Li2Mg3TiO6 (space group R3m, #160)
functional: ML-r²SCAN
bulk modulus B: 134 GPa

Ni3PtGa4 (space group R3, #146)
functional: ML-r²SCAN
bulk modulus B: 170 GPa

Dy3B3P3RuAu2 (space group P212121, #19)
functional: ML-r²SCAN
bulk modulus B: 135 GPa

Au2GeS3 (space group Cmc21, #36)
functional: ML-r²SCAN+rVV10
bulk modulus B: 25 GPa

Ba2CoO4 (space group P21/c)
functional: ML-r²SCAN
bulk modulus B: 70 GPa

Mg3Pd4As (space group R-3m, #166)
functional: ML-r²SCAN
bulk modulus B: 113 GPa

C12H12Cl2N2Zn (space group P21/m, #11)
functional: ML-r²SCAN+rVV10
bulk modulus B: 13 GPa

VCrAlCo2 (space group Cmcm)
functional: ML-PBEsol
bulk modulus B: 221 GPa

Ca2RhGa3 (space group P63/mmc, #194)
functional: ML-r²SCAN
bulk modulus B: 78 GPa

Sc6Te2Se (space group P-62m, #189)
functional: ML-r²SCAN
bulk modulus B: 79 GPa

CaYTiV3Ag10 (space group Pmmm)
functional: ML-r²SCAN
bulk modulus B: 88 GPa

RbTi6NbC2N6 (space group P-1, #2)
functional: ML-r²SCAN
bulk modulus B: 159 GPa

Ba12Ta3Al3SiO26 (space group P-1, #2)
functional: ML-r²SCAN
bulk modulus B: 97 GPa

MgTi6TaGe16 (space group Cmm2, #35)
functional: ML-r²SCAN
bulk modulus B: 116 GPa

Ba2IrPdIn4 (space group Amm2, #38)
functional: ML-r²SCAN
bulk modulus B: 49 GPa

U2Ni21B6 (space group Fm-3m)
functional: ML-PBEsol
bulk modulus B: 243 GPa